Surrogate-model predictions

According to ML-r²SCAN+rVV10, a film of SrNb2O6(101) [P21/c] on BaGeO3(001) [P212121] has a work of separation of 0.9 J/m2.
According to ML-r²SCAN+rVV10, P63/mmc Ti2GaC(0001) on I-42d CuAlTe2(103) (remark: this method failed a lab check: work of separation) has a work of separation of 2.82 J/m2.
At the ML-r²SCAN+rVV10 level, a film of MoP(0001) [P-6m2] on GaAs(100) [F-43m] (remark: this method failed a lab check: work of separation) shows a work of separation of 3.42 J/m2.
According to ML-r²SCAN+rVV10, the W(110)/TiAl-terminated Ti3AlC(111) (antiperovskite structure) interface (remark: this method has passed no lab check, and failed one on pairs that react) has a work of separation of 5.55 J/m2.
According to ML-r²SCAN+rVV10, a film of Hf(10-11) [P63/mmc] on Cs2HgO2(001) [I4/mmm] (remark: this method failed a lab check: work of separation) has a work of separation of 0.59 J/m2.
At the ML-r²SCAN+rVV10 level, a film of YMg(110) [Pm-3m] on V(110) [Im-3m] shows a work of separation of 3.01 J/m2.
According to ML-r²SCAN+rVV10, a film of YB2(11-20) [P6/mmm] on KMgH3(100) [Pm-3m] (remark: this method failed a lab check: work of separation) has a work of separation of 0.95 J/m2.
According to ML-r²SCAN+rVV10, a film of Tb2O2Te(103) [I4/mmm] on InAs(110) [F-43m] has a work of separation of 0.57 J/m2.
At the ML-r²SCAN+rVV10 level, Fd-3m Si(100) on Fd-3m Ge(110) shows a work of separation of 2.28 J/m2.
According to ML-r²SCAN+rVV10, a film of Pb(111) [Fm-3m] on SiC(100) [F-43m] (remark: this method failed a lab check: work of separation) has a work of separation of 2.69 J/m2.
According to ML-r²SCAN+rVV10, a film of MoO2(101) [P42/mnm] on SnNb2O6(100) [C2/c] (remark: this method failed a lab check: work of separation) has a work of separation of 0.96 J/m2.
According to ML-r²SCAN+rVV10, a film of Ti3Al(10-10) [P63/mmc] on Cu(100) [Fm-3m] has a work of separation of 3.5 J/m2.
According to ML-r²SCAN+rVV10, a film of PtSi(101) [Pnma] on Mn2Au(001) [I4/mmm] has a work of separation of 3.24 J/m2.
At the ML-r²SCAN+rVV10 level, a film of Mo3Si(100) [Pm-3n] on Nb(100) [Im-3m] shows a work of separation of 4.67 J/m2.
At the ML-r²SCAN+rVV10 level, a film of Sc3InN(111) [Pm-3m] on LaPt2(111) [Fd-3m] shows a work of separation of 2.89 J/m2.
According to ML-r²SCAN+rVV10, a film of TiSe(10-10) [P63/mmc] on AuZn(100) [Pm-3m] has a work of separation of 1.3 J/m2.
According to ML-r²SCAN+rVV10, a film of Ru(0001) [P63/mmc] on ThNi2(10-11) [P6/mmm] has a work of separation of 4.01 J/m2.
According to ML-r²SCAN+rVV10, a film of TmAu(100) [Pm-3m] on Ba4Sb2O(001) [I4/mmm] (remark: this method failed a lab check: work of separation) has a work of separation of 1.17 J/m2.
At the ML-r²SCAN+rVV10 level, a film of V8N(110) [P42/mnm] on Ti5Si3(10-10) [P63/mcm] shows a work of separation of 4.46 J/m2.
According to ML-r²SCAN+rVV10, the Sr(001)/Nb-terminated NbB2(0001) (aluminium diboride structure) interface (remark: this method has passed no lab check, and failed one on pairs that react) has a work of separation of 1.72 J/m2.
According to ML-r²SCAN+rVV10, a film of Lu(10-11) [P63/mmc] on ZrN(100) [Fm-3m] has a work of separation of 2.97 J/m2.
According to ML-r²SCAN+rVV10, C2/m Sc2Si2O7(010) on I-42m Zr3GeO8(101) has a work of separation of 1.89 J/m2.
At the ML-r²SCAN+rVV10 level, I4/m Nb5Se4(100) on Pbcn Rh2S3(001) (remark: this method failed a lab check: work of separation) shows a work of separation of 1.5 J/m2.
According to ML-r²SCAN+rVV10, a film of MoSi2(001) [I4/mmm] on MgCl2(0001) [P-3m1] (remark: this method failed a lab check: work of separation) has a work of separation of 0.3 J/m2.